# Machine-learning estimates (not calculations)

- Al3Sc(111) on RuO2(101) (rutile structure): ML-r2SCAN+rVV10 (remark: this method failed a lab check) work of separation 3.97 J/m^2
- monolayer GaS on VTe2: ML-r2SCAN+rVV10 unrelaxed W_sep 0.25 J/m^2